# Machine-learning estimates for materials that may not exist (not calculations)

We ran ML-DFT (r2SCAN) on the (101) surface of Sc2Ga3Al3 in Pmmm and found that its γ_surf is 1.27 J m⁻².
When a-TiO2-Nb2O5-Ta2O5 (23.2 mol% Nb2O5 and 17.6 mol% Ta2O5, balance TiO2) is calculated with ML-r2SCAN+rVV10 (remark: a learned potential made the glass), the elastic modulus is 92 GPa.
We ran ML-r2SCAN with HSE06 band edges on RhGa/Ge(100) (remark: this method failed a lab check) and found that its Ec − EF at the interface is 0.62 eV.
We ran ML-r2SCAN+rVV10 on a-Si0.86Al0.14OxNy (N/(N+O) = 0.19) (remark: a learned potential made the glass) and found that its formation energy E_f is -2.55 eV atom⁻¹.
When an isolated La solute atom in Zr in Im-3m is calculated with ML-DFT (r2SCAN), the enthalpy of dissolution of the solute from its elemental form is 0.73 eV.
When an InSb0.25As0.75/In0.25Al0.75As0.375Sb0.625 heterostructure, coherently strained to (001)-oriented AlAs0.1875P0.8125 is calculated with ML-HSE06+SOC (remark: this method failed a lab check), the electron barrier from InAs0.75Sb0.25 into In0.25Al0.75As0.375Sb0.625 is 0.51 eV.
When F2 La6 N2 O2 Se6 Zn3 in P-1 is calculated with ML-DFT (r2SCAN), the G-modulus is 37.6 GPa.
When orthorhombic Ir2Si(001)/KSe3(100) [I4/mcm] is calculated with ML-r2SCAN+rVV10 (remark: this method failed a lab check), the work per unit area to separate the interface into two free surfaces is 1.84 J m⁻².
We ran ML-r2SCAN+rVV10 with HSE06 band edges on P63/mmc K3P(0001) on P63mc GaN(10-10) and found that its hole barrier from K3P into GaN is 1.80 eV.
When Hf2 Pt3 S1 in C2/m is calculated with ML-DFT (r2SCAN), the bulk elastic modulus is 165 GPa.
When As4 Ga3 Rh2 in P-4m2 is calculated with ML-DFT (r2SCAN), the room-temperature resistivity is 70 μΩ cm.
We ran ML-DFT (r2SCAN) on La1 O1 Sc1 Se2 in Pbcm and found that its high-frequency dielectric constant ε∞ (r2SCAN) is 7.25.
When Gd1 Nd1 O3 in Pcca is calculated with ML-HSE06+D3 (remark: 4f levels left out), the predicted band gap is 5.20 eV.
When the (100) facet of Cs1 F7 Hf1 K2 in P4/mbm (from the bulk band edges) is calculated with ML-hybrid DFT (HSE06), the ionization potential is 7.77 eV.
We ran ML-DFT (r2SCAN) on the (100) facet of Hf3 Mo1 N4 in Pm-3m and found that its γ_surf is 1.51 J m⁻².
When Mg2HgSnSe3Te in Cm is calculated with ML-DFT (r2SCAN) (remark: without LO-TO splitting), the top zone-centre optical mode is 280 cm-1.